Machine-learning estimates, not calculations

Compound  System  Functional  Migration barrier [eV]
4H-SiC  diffusion of the Hf(C)-V(C) complex, net charge 0  ML-estimated DFT (r2SCAN)  5.04